Estimates for ideal, clean interfaces

1. Re(0001)/Ca-terminated CaSnO₃(010) interface: estimated r2SCAN+rVV10 (remark: this method failed a lab check: a work of adhesion's change between two substrates) reversible work per unit area to separate the interface into two free surfaces 1.3 J m-2
2. PrH₂(111)/IrO₂(101): estimated r2SCAN+rVV10 work per unit area to separate the interface into two free surfaces 3.76 J m-2
3. Fe₂O₃(0001)/SrCl₂(111): estimated r2SCAN+rVV10 work per unit area to separate the interface into two free surfaces 0.84 J m-2
4. bcc W(111)/BaAu₂O₄(110): estimated r2SCAN+rVV10 (remark: this method failed a lab check: work of separation) work per unit area to separate the interface into two free surfaces 3.16 J m-2
5. Pm-3m ScF3(100) on P-42m AgIn5Se8(001): estimated r2SCAN+rVV10 work per unit area to separate the interface into two free surfaces 0.32 J m-2
6. Ta₂N(0001)/VH₂(111): estimated r2SCAN+rVV10 work per unit area to separate the interface into two free surfaces 5.04 J m-2
7. P6/mmm YSi2(11-20) on 4H SiC(11-20): estimated r2SCAN+rVV10 (remark: this method failed a lab check: work of separation) work per unit area to separate the interface into two free surfaces 2.04 J m-2
8. Ta(100)/Ag₂O₃(010): estimated r2SCAN+rVV10 (remark: this method failed a lab check: work of separation) work per unit area to separate the interface into two free surfaces 9.74 J m-2
9. Al₅C₃N(0001)/YOF(0001): estimated r2SCAN+rVV10 work per unit area to separate the interface into two free surfaces 0.51 J m-2
10. P-6m2 GaSe(0001) on P-3m1 SrMg2As2(0001): estimated r2SCAN+rVV10 work per unit area to separate the interface into two free surfaces 0.32 J m-2
11. Au(100)/Na(100): estimated r2SCAN+rVV10 work per unit area to separate the interface into two free surfaces 1.71 J m-2
12. C2/m Pt3Si(10-1) on I-42d ZnGeP2(110): estimated r2SCAN+rVV10 (remark: this method failed a lab check: work of separation) work per unit area to separate the interface into two free surfaces 2.07 J m-2
13. Pmn21 Te2SO7(110) on Pbcm PbO(100): estimated r2SCAN+rVV10 work per unit area to separate the interface into two free surfaces 0.3 J m-2
14. TaNi₂(001)/Pt₂Si(101): estimated r2SCAN+rVV10 work per unit area to separate the interface into two free surfaces 3.55 J m-2
15. RbHoS₂(112̄0)/AlGaN₂(010) [wurtzite (10-10)]: estimated r2SCAN+rVV10 work per unit area to separate the interface into two free surfaces 0.95 J m-2
16. YB₂(101̄1)/In(001): estimated r2SCAN+rVV10 work per unit area to separate the interface into two free surfaces 1.84 J m-2
17. Cu(111)/LiO(101̄2): estimated r2SCAN+rVV10 (remark: this method failed a lab check: work of separation) work per unit area to separate the interface into two free surfaces 1.52 J m-2
18. Ag₃Sn(001)/Sm(0001): estimated r2SCAN+rVV10 work per unit area to separate the interface into two free surfaces 2.37 J m-2
19. TiN(100)/LaPd₃(111): estimated r2SCAN+rVV10 work per unit area to separate the interface into two free surfaces 1.69 J m-2
20. TmOI(001)/Ge(110): estimated r2SCAN+rVV10 work per unit area to separate the interface into two free surfaces 0.34 J m-2
21. MgH₂(110)/Rb₂PtCl₆(100): estimated r2SCAN+rVV10 work per unit area to separate the interface into two free surfaces 0.17 J m-2
22. Ba₃SnO(111)/Ta₂B(101): estimated r2SCAN+rVV10 work per unit area to separate the interface into two free surfaces 2.34 J m-2
23. Pnma ZrGe(010) on C2/m Al2O3(100): estimated r2SCAN+rVV10 (remark: this method failed a lab check: work of separation) work per unit area to separate the interface into two free surfaces 0.68 J m-2
24. Al(001)/corundum-type In₂O₃(0001) interface: estimated r2SCAN+rVV10 (remark: this method failed a lab check: a work of adhesion's change between two substrates) reversible work per unit area to separate the interface into two free surfaces 2.4 J m-2
25. LaSe(100)/tetragonal YSi₂(101): estimated r2SCAN+rVV10 work per unit area to separate the interface into two free surfaces 1.33 J m-2
26. PtSb(101̄1)/bcc W(111): estimated r2SCAN+rVV10 work per unit area to separate the interface into two free surfaces 3.91 J m-2
27. NbGe₂(101̄0)/PtAs₂(110): estimated r2SCAN+rVV10 (remark: this method failed a lab check: work of separation) work per unit area to separate the interface into two free surfaces 2.33 J m-2
28. Pbcn FeAl3Si2(001) on Pbam PbZrO3(001): estimated r2SCAN+rVV10 (remark: this method failed a lab check: work of separation) work per unit area to separate the interface into two free surfaces 2.16 J m-2
29. Ni₃S₂(213̄1)/PtSn₂(111): estimated r2SCAN+rVV10 work per unit area to separate the interface into two free surfaces 0.85 J m-2
30. Os(0001)/Y₂SiO₅(001) interface: estimated r2SCAN+rVV10 (remark: this method failed a lab check: a work of adhesion's change between two substrates) reversible work per unit area to separate the interface into two free surfaces 1.13 J m-2
31. Ce(001)/B-terminated Ta₂B(001) interface: estimated r2SCAN+rVV10 (remark: this method has passed no lab check, and failed one on pairs that react) reversible work per unit area to separate the interface into two free surfaces 3.48 J m-2
32. In₄Te₃(010)/BP(110): estimated r2SCAN+rVV10 work per unit area to separate the interface into two free surfaces 0.73 J m-2